Surrogate-model predictions

ML-estimated r2SCAN+rVV10 predicts that hexagonal Nb5N6 (10-10) deposited on rhombohedral Bi (01-12) has a work of separation (WoS) of 1.88 J m⁻².
ML-estimated r2SCAN+rVV10 gives cubic TmAu (111) deposited on α2-Ti3Al (0001) a work of separation (WoS) of 2.87 J m⁻².